{"compound": "Sn5Cr4Zr2", "space_group": "#72", "method": "ML-DFT-r2SCAN", "reflectance (450 nm) [%]": 49.5}